Estimates, from a fitted model

For each compound: ML-estimated elastic constant C44 [GPa]; ML-estimated volume per atom [Å³]; ML-estimated shear modulus [gigapascals]; ML-estimated incompressibility [GPa]
La0.01TiC0.99 177, 10.7, 190, 241
SeI6 7.7, 42, 5.0, 9.1
EuBrF 22.5, 22, 23, 47.9
EuTi0.9La0.1O3 96, 12.3, 90, 175
Ca8N 9.5, 36, 11, 23.0
K2.85N0.15Sb 5.7, 40, 6.8, 14.8
Nb4O11Sr 68, 13.1, 44, 161
BaGa3 33.4, 25, 28, 43.8
Tb2Zr2O7 92, 13.2, 90, 170
Mg0.98Co0.02O2H2 (space group P-3m1) 22.7, 8.2, 37, 41.5
FePtNi 102, 12.9, 75, 208
GdCuSb4 20.9, 25, 30, 62
Ti0.005Pt0.995 80, 15.1, 63, 289
CaGa2Te4 13.1, 31, 15, 27.5
PS4 5.9, 25, 7.0, 10.6
NaCdF3 (space group Pm-3m) 15.9, 14.2, 23, 58